Estimates from a network trained on simulations for possibly hypothetical materials (not simulated directly).

According to ML-r2SCAN+rVV10, TaS3(10-2) grown on TaSb2(20-1) (remark: this method failed a lab check) has an ideal work of separation of 0.37 J/m2.

At the ML-r2SCAN+rVV10 level, NdZn(110) grown on MgF2(110) (remark: this method failed a lab check) shows an ideal work of separation of 0.80 J/m2.

According to ML-r2SCAN+rVV10, ZrN(100) grown on YCrO3(001) (remark: this method failed a lab check) has an ideal work of separation of 2.31 J/m2.

At the ML-r2SCAN+rVV10 level, BaO(100) grown on InAs(110) (remark: this method failed a lab check) shows an ideal work of separation of 0.50 J/m2.

According to ML-r2SCAN+rVV10, LaMg3(110) grown on Hf3Si2(100) (remark: this method failed a lab check) has an ideal work of separation of 2.41 J/m2.

At the ML-r2SCAN+rVV10 level, Sr2B2O5(001) grown on BP(110) (remark: this method failed a lab check) shows an ideal work of separation of 1.07 J/m2.

At the ML-r2SCAN+rVV10 level, BAsO4(100) grown on Tm2O2S(01-11) (remark: this method failed a lab check) shows an ideal work of separation of 0.56 J/m2.

At the ML-r2SCAN+rVV10 level, LaOBr(001) grown on BaWO4(001) (remark: this method failed a lab check) shows an ideal work of separation of 0.50 J/m2.